Estimates, from a fitted model

Columns: ML-estimated formation enthalpy [eV/atom]; ML-estimated thermal conductivity k [W/(m K)]; ML-estimated Debye characteristic temperature [kelvin]; ML-estimated highest optical phonon frequency [cm⁻¹]; ML-estimated volume modulus [GPa]
Mo<sub>1.57</sub>Pt<sub>0.43</sub> = -0.10, 16.6, 358, 260, 290
Ge1 Sc2 Se5 = -1.30, 1.69, 251, 310, 48
Ga1 La2 Ni9 = -0.32, 16.5, 352, 290, 130
RbIF<sub>0.04</sub>Cl<sub>1.96</sub> (Pnma, #62) = -1.28, 0.437, 128, 290, 10
Ni3 Te4 = -0.25, 18.6, 236, 230, 67
Cd3 Si1 (Pm-3n, #223) = 0.07, 33.7, 185, 210, 64
Br7 Ga1 Ge1 = -0.84, 0.88, 125, 310, 10
P2 Y3 = -1.51, 9.6, 330, 310, 80
Ga1 La1 = -0.66, 6.2, 248, 170, 54
Br7 Ni1 P1 = -0.49, 1.10, 130, 430, 11
Y<sub>0.995</sub>Eu<sub>0.005</sub>OI = -3.03, 3.41, 220, 530, 37
H4 Mo2 O10 Si1 = -1.82, 2.06, 368, 2400, 34
K2MnCl4 = -2.00, 1.32, 237, 250, 22
Co2 Ge1 S3 (Cc, #9) = -0.50, 3.96, 397, 410, 90
Pd11 Rh2 = 0.02, 57, 297, 220, 190
Cu1 Na2 O8 Sc2 W1 = -2.63, 2.39, 450, 830, 120
Ca3 H2 Si1 = -0.57, 2.10, 434, 800, 40
Ca1 Pd1 S7 Ta2 = -1.17, 2.20, 259, 420, 54
Ag8 Se6 Si1 (F-43m, #216) = -0.23, 0.257, 151, 390, 49
Mg6 Tl11 Yb4 = -0.29, 23.5, 146, 180, 41
C6 I4 S2 = 0.35, 2.44, 148, 1600, 12
B3 Nd2 S28 Sb12 = -0.55, 0.68, 218, 660, 29
Ag1 Pr1 S2 = -1.55, 1.02, 252, 280, 65
Ni2 Ti1 = -0.37, 14.5, 440, 330, 180
B4 Pd5 = -0.24, 21.4, 321, 730, 180
Al1 H4 Rb1 (I4<sub>1</sub>/a, #88) = -0.29, 2.48, 233, 1900, 10
Cr1 Li1 Se2 = -1.02, 1.75, 286, 310, 52
Ge1 Li2 Ti1 = -0.46, 14.7, 428, 420, 61
Br1 Er1 O1 = -3.28, 3.73, 230, 520, 45
Br3 Co1 = -0.59, 1.28, 147, 280, 15
N1 S5 Sc1 Te2 = -0.43, 1.58, 205, 890, 22
SmTi3Co = -0.16, 4.32, 282, 270, 90